| Crystal | Case | Theory | Remark | Result |
|---|---|---|---|---|
| L12 Pt3Er | (110)-oriented surface | ML-DFT-r2SCAN | - | E_vac − E_F 4.37 eV |
| As0.24Sb0.31Te0.32S0.13 glass | - | ML-r2SCAN+rVV10 | a learned potential made the glass | mass density 5.38 g/cm³ |